Estimates for ideal, clean interfaces

SiO2(110) (I-42d) with a hexagonal SrAg5(10-10) overlayer by ML-estimated r2SCAN+rVV10 (remark: this method failed a lab check: work of separation) → work of separation 2.07 J/m²
hexagonal Hf5Al3N(10-10) with an orthorhombic Zr3AlN(010) overlayer by ML-estimated r2SCAN+rVV10 → work of separation 3.76 J/m²
Ag(001)/WC-ended W2C(110) stack by ML-estimated r2SCAN+rVV10 (remark: this method has passed no lab check, and failed one on pairs that react) → work of separation 2.37 J/m²
Pnma SrNbO3(010) on P4/mmm MnPd(001) by ML-estimated r2SCAN+rVV10 → work of separation 3.08 J/m²
trigonal HfS2(0001) with a hexagonal NiSb(10-10) overlayer by ML-estimated r2SCAN+rVV10 (remark: this method failed a lab check: work of separation) → work of separation 0.29 J/m²
tetragonal Pt3Ge(211) with a hexagonal Ti3Al(10-10) overlayer by ML-estimated r2SCAN+rVV10 → work of separation 5.34 J/m²
cubic NiAl(110) with an orthorhombic Ti9Se2(010) overlayer by ML-estimated r2SCAN+rVV10 → work of separation 2.36 J/m²
Fm-3m ScB12(111) on P6/mmm ThIr5(0001) by ML-estimated r2SCAN+rVV10 → work of separation 6.53 J/m²
hexagonal SrIn2P2(0001) with a rhombohedral KLuS2(0001) overlayer by ML-estimated r2SCAN+rVV10 → work of separation 0.33 J/m²
hexagonal Hf5Si3(10-10) with a cubic LaTe(100) overlayer by ML-estimated r2SCAN+rVV10 → work of separation 2.03 J/m²
tetragonal Ca4As2O(001) with a tetragonal ZnGa2S4(100) overlayer by ML-estimated r2SCAN+rVV10 → work of separation 0.44 J/m²
cubic PtP2(110) with a tetragonal BiOBr(001) overlayer by ML-estimated r2SCAN+rVV10 → work of separation 0.36 J/m²
tetragonal CdSnP2(100) with a cubic VN(100) overlayer by ML-estimated r2SCAN+rVV10 (remark: this method failed a lab check: work of separation) → work of separation 0.72 J/m²
Pbam Bi2Al4O9(010) on R-3c InF3(01-12) by ML-estimated r2SCAN+rVV10 → work of separation 0.25 J/m²
P-1 Ca2V2O7(100) on I4/mmm Ba2ZrS4(001) by ML-estimated r2SCAN+rVV10 → work of separation 1.06 J/m²
Fm-3m Al(111) on I4/mmm Pt2Si(100) by ML-estimated r2SCAN+rVV10 → work of separation 3.03 J/m²